crystal, theory, remark, formation energy [eV per atom]
a-(SiO2)0.41(HfO2)0.41(ZrO2)0.154(Y2O3)0.026, ML-r²SCAN+rVV10, a learned potential made the glass, -3.4
a-(SiO2)0.59(B2O3)0.133(ZnO)0.205(Al2O3)0.072, ML-r²SCAN+rVV10, a learned potential made the glass, -2.7
a-Ba34Si50Se16 (at.%), ML-r²SCAN+rVV10, a learned potential made the glass, -0.8
a-(SiO2)0.832(B2O3)0.081(CaO)0.086, ML-r²SCAN+rVV10, a learned potential made the glass, -2.9
amorphous Ta66Al24Ba10 oxide, ML-r²SCAN+rVV10, a learned potential made the glass, -3.1
a-(Y2O3)0.346(SiO2)0.496(La2O3)0.158, ML-r²SCAN+rVV10, a learned potential made the glass, -3.6
amorphous Al50Co34Si16 oxide, ML-r²SCAN+rVV10, a learned potential made the glass, -2.7
a-Ge37Sb13Te28Se22 (at.%), ML-r²SCAN+rVV10, a learned potential made the glass, 0.0
amorphous Ba52Zr42In6 oxide, ML-r²SCAN+rVV10, a learned potential made the glass, -3.3
amorphous C97Ti3 oxide, ML-r²SCAN+rVV10, a learned potential made the glass, -2.1
Co57Cr19Ni6P18 amorphous alloy (at.%), ML-r²SCAN, a learned potential made the glass, -0.1
a-(HfO2)0.738(La2O3)0.19(ZrO2)0.071, ML-r²SCAN+rVV10, a learned potential made the glass, -3.8
a-(TiO2)0.5(ZrO2)0.364(Nb2O5)0.136, ML-r²SCAN+rVV10, a learned potential made the glass, -3.3
a-Ge46B54 (at.%), ML-r²SCAN, a learned potential made the glass, 0.3
amorphous Si98Fe2 oxynitride with 23% N, ML-r²SCAN+rVV10, a learned potential made the glass, -2.4
a-(SiO2)0.516(GeO2)0.409(Al2O3)0.075, ML-r²SCAN+rVV10, a learned potential made the glass, -2.5